1. triclinic Ra3SrCaSe5 (P-1), at 300 K: ML-r2SCAN+rVV10 lattice thermal conductivity κl in the absence of isotopic disorder 2.73 W/mK